All results below come from a machine-learned surrogate that estimates what the named method would give; none is a calculation or measurement. Some random noise has been added.

Applied to Au at an interstitial site in the interfacial region of HfN (rock salt)/Si (001) (remark: an idealized interface), ML-predicted DFT-r2SCAN gives the best-site segregation energy as -1.43 eV.
Our ML-predicted DFT-r2SCAN estimate of the interfacial segregation energy (energy at the preferred interface site, taking the semiconductor interior as zero) for substitutional S on the Ge site sitting between the amorphous SiO<sub>2</sub> film and the Ge (001) surface (remark: an idealized interface; a learned potential made the glass) is -1.80 eV.
The ML-predicted DFT-r2SCAN number for the interfacial dopant segregation energy of substitutional In on the Si site at the SiGe (001) face beneath a layer of W (remark: an idealized interface) is -0.8 eV.
If ML-predicted DFT-HSE06 is used for interstitial Ta next to interstitial Zr in zinc-blende GaAs (F-43m), the resulting association energy (neutral defects, positive if bound) is 1.42 eV.
Note on a defect pair in 1L WS<sub>2</sub> with Fe substituting for W next to a single Ru adatom: association energy (energy released on pairing, with all species neutral) with ML-predicted DFT-HSE06 is about 2.5 eV.
If you need the segregation energy (final minus initial energy as the dopant leaves the semiconductor interior for the best interface site) for one Sb atom in place of a host Ge atom at the interface of amorphous Al<sub>2</sub>Si<sub>2</sub>O<sub>7</sub> on Ge (001) (remark: an idealized interface; a learned potential made the glass), ML-predicted DFT-r2SCAN gives about -1.5 eV.
Note on Rh (111)/SrHfO<sub>3</sub> (001) with Al at an areal density of 9.6 nm^-2 between film and substrate (remark: this method failed a lab check: a work of adhesion's change between two substrates): impurity-modified work of separation with ML-predicted r2SCAN+rVV10 is 2.1 J m⁻².
For the Cl–C complex (Cl_{i}–C_{Al}) in AlAs (aluminium arsenide), ML-predicted DFT-HSE06 gives the E_b (isolated defects minus complex) for neutral defects as 2.05 eV.
Going by ML-predicted DFT-r2SCAN, the minimum segregation energy (interface minus semiconductor interior, at the most favourable site) for PtZn on Si (001) with Al on the Si sublattice at the interface (remark: an idealized interface) should be -1.72 eV.
